Approximate values: calculated results with some random noise added.

Evaluating the lowest obtained energy ΔE_min at 4.33 Å defect spacing and charge +1, measured from the closest-pair configuration for Cl substituting for O next to Y substituting for Al in alpha-Al2O3 (R-3c, #167) with approximate r²SCAN gives 0.7 eV.
The value we adopt for the approximate HSE06 + SOC Ev(Al0.6875Ga0.3125N) - Ev(Al0.4375Ga0.5625N) of the Al0.6875Ga0.3125N/Al0.4375Ga0.5625N heterojunction on GaN(0001) (remark: this method failed a lab check: barrier for holes) is -0.12 eV.
The approximate PBE0 functional places the binding energy ((F_O-Si_Sc)^2- from F_O^- + Si_Sc^-, positive means attraction) for F substituting for O next to Si substituting for Sc in C-type Sc2O3 at about 1.04 eV.
With the approximate r²SCAN with HSE06 band edges functional, the electron barrier height for a Sn/β-Ga2O3(100) stack (remark: this method failed its lab check) works out to 0.72 eV.
Turning to B substituting for Be next to F substituting for O in bromellite (BeO) (remark: B_Be–F_O can rearrange into a lower defect), the approximate HSE06 charge-state transition level (2+/+) referenced to the VBM amounts to about 5.9 eV.
Entry for Cl substituting for O next to N substituting for O in baddeleyite (ZrO2): approximate HSE06 binding energy (neutral pair from neutral constituents, positive means attraction) = 4.05 eV.
In approximate r²SCAN, the vacancy formation energy associated with Ni migration by the vacancy mechanism in Mo (Im-3m, bcc, on Mo's site, paired with a vacancy of Mo) is 3.2 eV.
According to approximate HSE06, the energy change on moving the impurity from the main interface site to the Ga site in the bulk of In0.25Ga0.75N for Mn substituting for Ga or In at the In0.25Ga0.75N/GaN(0001) interface (2.85×10¹⁴ per cm²) (remark: a nearly equal site gives another shift) equals about 0.1 eV.
For the vacancy formation energy of the vanadium–vacancy pair moving on the Al sublattice in fcc Al, approximate r²SCAN yields 0.6 eV.
Entry for P hopping between interstitial positions in wurtzite GaN (q = +3): approximate r²SCAN upper bound for the barrier height of long-range 3-D migration = 1.6 eV.
The value we adopt for the approximate r²SCAN migration energy (Em) for three-dimensional transport of Ti hopping between interstitial positions in zinc-blende InP (q = +4) is 2.7 eV.
For the Ca–vacancy pair moving on the B sublattice in zinc-blende BAs (q = -4) (remark: The guest and the vacancy have formal charges of one sign, so they may repel, and be kept together only by the definition; The r2SCAN search in 216 sites also met a path whose top is at only about 3.2 eV), we find the approximate HSE06 migration energy (Em) for three-dimensional transport to be about 4.22 eV.
Question: For an Au substitutional next to a N substitutional in diamond cubic Si (Fd-3m, #227), what is the charge-state transition level (+/0) referenced to the VBM in approximate HSE06? Answer: -0.09 eV.
Here the binding energy ((B_Si-F_i)^2- from B_Si^- + F_i^-, positive means attraction) for B on Si's site next to interstitial F in zinc-blende SiGe (F-43m, an ordered alloy) (remark: B_Si–F_i can rearrange into a lower defect; B_Si(-1) can rearrange into a lower defect; F_i can rearrange into a lower defect) is given by approximate HSE06 as -0.7 eV.
The metastable charge-state transition level (4+/3+) under the CBM for N substituting for O next to a native Ga interstitial in monoclinic Ga2O3 (remark: N_O–Ga_i(+4) may not be converged), according to approximate HSE06, is 2.7 eV.
